CuBe3AlO5 (P63mc), (10-10) surface by ML-r²SCAN => ionization energy 4.25 eV
Ga2CaGe2O8(10-2) surface (P-1, no. 2) by ML-r²SCAN => ionization energy 7.04 eV
OsZr6O12(0001) surface (R-3, no. 148) by ML-r²SCAN => ionization energy 4.24 eV
Cu2RaO3(001) surface (Cmmm, no. 65) by ML-r2SCAN+U => ionization energy 1.87 eV
MgLa2H8(001) surface (Immm, no. 71) by ML-PBEsol => ionization energy 4.94 eV
NbGaC2(10-10) surface (P63mc, no. 186) by ML-r2SCAN+rVV10 => ionization energy 4.71 eV
NbZn2Nd3N6(10-14) surface (R3, no. 146) by ML-r²SCAN (remark: 4f levels left out) => ionization energy 3.38 eV
SnHf15O32(321) surface (Im-3m, no. 229) by ML-r2SCAN+rVV10 => ionization energy 6.80 eV
NbNaN2(001) surface (Pmmn, no. 59) by ML-r2SCAN+rVV10 => ionization energy 2.55 eV
beta-BaO2H2(011) surface by ML-r2SCAN+rVV10 => ionization energy 4.80 eV
ordered In0.5Ga0.125Al0.375P(02-1) surface (P1, no. 1) by ML-r2SCAN+rVV10 => ionization energy 5.68 eV
ThCu2InO4(001) surface (C2/m, no. 12) by ML-r²SCAN => ionization energy 4.88 eV
AlNaO2(011) surface (P21/c, no. 14) by ML-r²SCAN => ionization energy 4.87 eV
GaO (C2/m), (20-1) surface by ML-r2SCAN+rVV10 => ionization energy 6.15 eV
BaRb2O2(0001) surface (P-3m1, no. 164) by ML-r2SCAN+rVV10 => ionization energy 1.28 eV
Al2ScBeGeN5(101) surface (C2221, no. 20) by ML-r²SCAN => ionization energy 5.27 eV
Sr3As2O8(0001) surface (R-3, no. 148) by ML-r²SCAN => ionization energy 4.90 eV
GaO(OH) (Cmc21), (010) surface by ML-r2SCAN+rVV10 => ionization energy 5.91 eV
TaRa2TlO6(10-14) surface (R-3, no. 148) by ML-r²SCAN => ionization energy 5.62 eV
VPtSbS6(001) surface (P2/m, no. 10) by ML-r²SCAN => ionization energy 6.01 eV
KAs4O6Cl(0001) surface (P6/mmm, no. 191) by ML-r2SCAN+rVV10 => ionization energy 5.68 eV
MgCO3(10-14) surface (R-3, no. 148) by ML-r²SCAN => ionization energy 7.12 eV
Gd2Hf2O5S2 (I4/mmm), (001) surface by ML-r2SCAN+rVV10 => ionization energy 6.86 eV
WCu2Be2O7(110) surface (F-43m, no. 216) by ML-r²SCAN => ionization energy 6.70 eV
Mg2CdTe3 (P3m1), (0001) surface by ML-r²SCAN => ionization energy 5.78 eV
Ca4Na2SiTe3(100) surface (Pmmn, no. 59) by ML-r²SCAN => ionization energy 3.09 eV
Lu5YN6(131) surface (C2/m, no. 12) by ML-r²SCAN => ionization energy 3.35 eV
HTiO5P(100) surface (P21/c, no. 14) by ML-r2SCAN+rVV10 => ionization energy 8.20 eV
Bi2Ca2Se5(0001) surface (P-3m1, no. 164) by ML-r2SCAN+rVV10 => ionization energy 6.34 eV
GaBeMgSe3(100) surface (P4/nbm, no. 125) by ML-r2SCAN+rVV10 => ionization energy 5.46 eV
Mg4Sb5Al3O16(0001) surface (R-3m, no. 166) by ML-r²SCAN => ionization energy 5.42 eV
Sr2Sc2B4O11 (P-1), (100) surface by ML-r²SCAN => ionization energy 6.13 eV